ML-r2SCAN+rVV10 and r2SCAN predicts that cubic Be₈Te₇Se in F4̄3m, cubic has a longitudinal g_max of 38 mV m/N. ML-r2SCAN+rVV10 and r2SCAN gives orthorhombic Mg₃ZnTe₄ in C222, orthorhombic a longitudinal g_max of 32 mV m/N.